Values estimated by a neural network.

When C10H8ClNO3 (P21, no. 4) is calculated with ML-r2SCAN+rVV10, the effective hole mass is 8 m_e.
When Cs2GaBr5 (cesium gallium bromide) (I4mm, no. 107) is calculated with ML-r2SCAN+rVV10, the effective hole mass is 2.7 m_e.